HfAs₂O₅ (Fddd) by ML-r2SCAN meta-GGA → static permittivity 11.9
LuGaGeS (I4̄2d) by ML-r2SCAN and r2SCAN+rVV10 → static permittivity 22.0
Sr3MgTiO6 (R-3c) by ML-r2SCAN+U and HSE06 → static permittivity 18.5
CsBeP (P63/mmc) by ML-r2SCAN meta-GGA → static permittivity 10.9
Sr₂ScAl₃O₈ (P321) by ML-r2SCAN meta-GGA → static permittivity 11.8
Sr₃Ga₄O₉ (P1̄) by ML-r2SCAN meta-GGA → static permittivity 9.4
BaVF₆ (C2/m) by ML-r2SCAN+U and HSE06 → static permittivity 10.8
BaZnP₄IrO₁₅ (R3̄m) by ML-r2SCAN and HSE06 → static permittivity 10.0
Y12VGa3O25 (R3) by ML-r2SCAN meta-GGA → static permittivity 19.4
CaCoSSe (Pnma) by ML-r2SCAN, with HSE06's ε∞ → static permittivity 11.9
Sr₃CuHfO₆ (C2/c) by ML-r2SCAN and HSE06 → static permittivity 14.4
Nd2Hf2Mn7P6O31 (P42/m) by ML-r2SCAN, with HSE06's ε∞ → static permittivity 11.9
PuInSe2 (R3m) by ML-r2SCAN and r2SCAN+rVV10 → static permittivity 29.5
Cs₃Rb₂NaBr₆ (C2/m) by ML-r2SCAN and r2SCAN+rVV10 → static permittivity 5.59
ZnSiN₂ (I4̄2d) by ML-r2SCAN meta-GGA → static permittivity 9.3
K3Lu4AuS6O26 (C2/m) by ML-r2SCAN meta-GGA → static permittivity 7.7